# Learned estimates of DFT results for possibly hypothetical materials

## LiCdBS₃ (Cc), (112̄) surface plane
ML-r2SCAN+rVV10 results
specific surface energy: 0.51 J m⁻²

## LaB₇Sc₁₆N₂₄ (Pm), (010) surface plane
ML-r2SCAN results
specific surface energy: 1.40 J m⁻²

## Mn₄Fe₃CuAs₄ (Pm), (100) surface plane
an ML model of the study of adsorption in HSE06 (starting from r2SCAN's structures) results
NH₃ adsorption energy (HSE06): -0.86 eV

## film of crystalline Ti₃VN₄ on a-ZrO₂
ML-r2SCAN results
remark: a learned potential made the glass; this method failed a lab check
WF_eff: 3.71 eV

## W₂Au₇ (P3̄1m), (0001) surface plane
ML-r2SCAN results
adsorption energy of CO calculated with the r²SCAN functional: -0.52 eV

## Hf4BC2 (Cmcm), neutral C vacancy, C-rich
ML-r2SCAN results
defect formation enthalpy ΔHf: 2.76 eV

## Fm-3m NiSi2(110) on P21/c Ba3As14(010)
ML-r2SCAN+rVV10 with HSE06 band edges results
remark: this method failed a lab check
Schottky barrier to the conduction band: 0.74 eV

## PRh2Sb (Fm-3m), (111) surface
ML-r2SCAN+rVV10 results
work function: 4.88 eV

## Cs₄SiTe₄ (P4̄3m)
ML-r2SCAN and r2SCAN+rVV10 results
optical dielectric constant: 3.96

## Sc₂CdGaAsS₅ (R3m), (101̄1) surface plane
ML-r2SCAN+rVV10 results
specific surface energy: 0.62 J m⁻²

## Rb₂PaNp₂Se₆ (C2/m)
ML-HSE06 results
estimated bandgap: 1.80 eV

## ZrH₂Se (R3m)
ML-r2SCAN results
estimated bandgap: 0.57 eV